Estimates for ideal, clean interfaces

| formula | method | remark | result |
|---|---|---|---|
| tetragonal CuAl2(211) grown on tetragonal HfSiS(001) | estimated r2SCAN+rVV10 | - | ideal work of separation (W_sep) 0.73 J/m^2 |
| CuZn(110) on LaGaO3(010) (orthorhombic perovskite structure) | estimated r2SCAN+rVV10 | this method failed a lab check: a work of adhesion's change between two substrates | separation work 1.77 J/m^2 |
| cubic InAs(111)A grown on trigonal Mg4Ta2O9(0001) | estimated r2SCAN+rVV10 | - | ideal work of separation (W_sep) 0.65 J/m^2 |
| orthorhombic YGe(010) grown on rhombohedral NaHoS2(0001) | estimated r2SCAN+rVV10 | this method failed a lab check: work of separation | ideal work of separation (W_sep) 0.9 J/m^2 |
| cubic TmAu(111) grown on cubic YPd3(111) | estimated r2SCAN+rVV10 | - | ideal work of separation (W_sep) 2.77 J/m^2 |
| Sr(001) on TiSi(001) (FeB structure) | estimated r2SCAN+rVV10 | this method has passed no lab check, and failed one on pairs that react | separation work 1.38 J/m^2 |
| rhombohedral MgCN2(01-12) grown on cubic Rb2SnCl6(100) | estimated r2SCAN+rVV10 | - | ideal work of separation (W_sep) 0.25 J/m^2 |
| cubic Co2MnGa(111) grown on rhombohedral Sb2TeSe2(0001) | estimated r2SCAN+rVV10 | this method failed a lab check: work of separation | ideal work of separation (W_sep) 1.79 J/m^2 |